Machine-learning estimates, not calculations

* diiridium phosphide (100)/tungsten disulfide (0001) stack: ML-estimated r2SCAN+rVV10 (remark: this method failed a lab check: work of separation) W_sep 1.69 J m-2
* Fm-3m Ni(100) on Fm-3m Au(100): ML-estimated r2SCAN+rVV10 W_sep 3.41 J m-2
* dititanium nitride (210)/silver gallium telluride (103) stack: ML-estimated r2SCAN+rVV10 (remark: this method failed a lab check: work of separation) W_sep 2.47 J m-2
* PtCoO₂(112̄0)/yttrium phosphide (100) stack: ML-estimated r2SCAN+rVV10 W_sep 1.85 J m-2